Machine-learning estimates, not calculations

compound  functional  remark  work of separation [J/m²]
Cmce Ba<sub>2</sub>PdF<sub>6</sub> (100) on top of Fm-3m NaI (100)  estimated r²SCAN+rVV10  -  0.6
P4<sub>2</sub>/mnm MoO<sub>2</sub> (001) on top of I-42d ZnGeAs<sub>2</sub> (100)  estimated r²SCAN+rVV10  this method failed a lab check: work of separation  0.9
P4/mmm MnAl (001) on top of R-3m CuGaO<sub>2</sub> (01-12)  estimated r²SCAN+rVV10  this method failed a lab check: work of separation  1.8
I4<sub>1</sub>/amd TiO<sub>2</sub> (112) on top of Pm-3m KMgH<sub>3</sub> (110)  estimated r²SCAN+rVV10  -  1.1
I4/mcm Mo<sub>5</sub>Si<sub>3</sub> (100) on top of P6<sub>3</sub>/mmc Zn (10-10)  estimated r²SCAN+rVV10  -  3.3
I4/mcm W<sub>2</sub>B (101) on top of I4/mcm Mo<sub>2</sub>B (001)  estimated r²SCAN+rVV10  -  6.1
Pm-3m YMg(100) on Pnma ZrGe(010)  estimated r²SCAN+rVV10  -  2.3
Pm-3m Ba3SnO(111) on P-3m1 ZrTe2(0001)  estimated r²SCAN+rVV10  -  1.3
I4<sub>1</sub>/amd MoB (001) on top of R-3m Ba<sub>2</sub>PCl (10-14)  estimated r²SCAN+rVV10  this method failed a lab check: work of separation  1.5
Pm-3m FeCo (110) on top of P4<sub>3</sub>2<sub>1</sub>2 Cu<sub>2</sub>S (101)  estimated r²SCAN+rVV10  this method failed a lab check: work of separation  2.5
P6<sub>3</sub>/mcm Sc<sub>5</sub>Ge<sub>3</sub> (0001) on top of P6<sub>3</sub>/mmc Pr (0001)  estimated r²SCAN+rVV10  -  2.1
Pm-3m YPt3(100) on Pm-3m YB6(111)  estimated r²SCAN+rVV10  -  3.3